Machine-learning estimates, not calculations

ML-estimated HSE06 gives the Sc-Mn pair (ScGa–MnGa) in beta-Ga₂O₃ in C2/m, No. 12 a complex binding energy for (Mn_Ga–Sc_Ga) (q = +2) from Mn_Ga (q = +2) + Sc_Ga (q = 0) (isolated defects minus complex) of 0.03 eV.

ML-HSE06 gives the Ni-C pair (Niᵢ–C_Al) in AlAs a complex binding energy for (C_Al–Niᵢ) (q = +2) from C_Al (q = +1) + Niᵢ (q = +1) (isolated defects minus complex) of -0.06 eV.

ML-HSE06 predicts that Sc on Hf's site next to Ta on Hf's site in HfO2 in Pca21 has a complex binding energy for (Sc_Hf–Ta_Hf) (q = -6) from Sc_Hf (q = -1) + Ta_Hf (q = -5) (isolated defects minus complex) of -0.54 eV.

ML-estimated HSE06 gives Cd on Al's site next to Re on Al's site in α-Al2O3 in R-3c a complex binding energy for Fermi level at the conduction band minimum (isolated defects minus complex) of -0.53 eV.

ML-estimated HSE06 gives Zr on Zn's site next to interstitial K in InGaZnO4 in P2/m (an ordered alloy) a complex binding energy for Fermi level at the conduction band minimum (isolated defects minus complex) of -0.61 eV.

estimated HSE06 predicts that F on N's site next to Ni on Ga's site in wurtzite GaN in P63mc has a complex binding energy for (F_N–Ni_Ga) (q = -1) from F_N (q = 0) + Ni_Ga (q = -1) (isolated defects minus complex) of 0.85 eV.

ML-estimated HSE06 gives Li on Ga's site next to Ni on Ga's site in zinc-blende GaAs in F-43m a complex binding energy for (Li_Ga–Ni_Ga) (q = -1) from Li_Ga (q = -1) + Ni_Ga (q = 0) (isolated defects minus complex) of 0.25 eV.

ML-predicted HSE06 gives the O-Re pair (Oᵢ–Re_Hf) in ordered Hf₀.₅Zr₀.₅O₂ in Pc, No. 7 (ordered mixed crystal) a complex binding energy for (Re_Hf–Oᵢ) (q = -1) from Re_Hf (q = +1) + Oᵢ (q = -2) (isolated defects minus complex) of 0.5 eV.

surrogate HSE06 predicts that the Y-Ca pair (YIn–CaIn) in bixbyite In₂O₃ in Ia3̄, No. 206 has a complex binding energy for Fermi level at the host's own trapped hole's level (isolated defects minus complex) of 0.17 eV.

ML-predicted HSE06 predicts that As on Si's site next to interstitial Be in alpha-quartz SiO2 in P3221 has a complex binding energy for Fermi level at the conduction band minimum (isolated defects minus complex) of 1.17 eV.

ML-predicted HSE06 gives the Y-Be pair (YSi–BeSi) in 4H-SiC a complex binding energy for (Be_Si–Y_Si) (q = -2) from Be_Si (q = -1) + Y_Si (q = -1) (isolated defects minus complex) of 0.39 eV.

ML-predicted HSE06 gives the Zn-O pair (ZnGe–OGe) in Ge a complex binding energy for Fermi level at the valence band maximum (isolated defects minus complex) of 1.98 eV.

surrogate HSE06 predicts that Cl on Si's site next to Pt on Si's site in diamond cubic Si in Fd-3m has a complex binding energy for neutral defects (isolated defects minus complex) of 2.03 eV.

surrogate HSE06 gives the Fe-Al pair (Feᵢ–Al_Zn) in ZnO a complex binding energy for (Al_Zn–Feᵢ) (q = +3) from Al_Zn (q = +1) + Feᵢ (q = +2) (isolated defects minus complex) of -1.07 eV.

ML-estimated HSE06 predicts that the O-Mo pair (ON–MoB) in hexagonal BN has a complex binding energy for (Mo_B–O_N) (q = -1) from Mo_B (q = -1) + O_N (q = 0) (isolated defects minus complex) of 2.88 eV.

estimated HSE06 gives the Fe-Li pair (Feᵢ–Li_Zr) in baddeleyite (ZrO₂) a complex binding energy for Fermi level at the conduction band minimum (isolated defects minus complex) of 0.51 eV.